ML estimates (not simulated directly):

With ML-r2SCAN+rVV10 with HSE06 band edges, we obtain for a vanadium substitutional on Ga in HgGa₂Te₂ in P-6m2 (remark: further charges may be stable) a transition level above valence band (+1/0) of 0.01 eV.
With ML-r2SCAN+U, we obtain for a FeScF₅(10-1) slab in P2₁/c an ionization potential of 5.63 eV.
With ML-r2SCAN, we obtain for Sc₂Tl₃N₅ in P2₁/c a formation energy of -0.33 eV/atom.
Calculations on the Tl(0001)/TiSi(210) interface with ML-r2SCAN+rVV10 (remark: this method failed a lab check) yield a work of separation of 1.19 J/m².
With ML-r2SCAN, quasi-harmonic to first order, we obtain for Hf₄PtN₂ in Cmcm a mean linear thermal expansion at 300 K by r2SCAN of 7.0 10⁻⁶/K.
With ML-r2SCAN+rVV10 with HSE06 band edges, we obtain for S_{O} in CdMg₄O₄S in Imm2 (growth conditions giving the lowest defect formation energy) (remark: further charges may be stable) a formation energy with Fermi level in mid gap of 1.80 eV.
With ML-r2SCAN, we obtain for a Mg₃Sn₂O₇(110) slab in Cmc2₁ (from the bulk band edges) an ionization potential of 7.39 eV.
Calculations on rock-salt NaH(100) deposited on stannite Ag₂ZnSnS₄(001) with ML-r2SCAN+rVV10 (remark: this method failed a lab check) yield a work of separation of 0.60 J/m².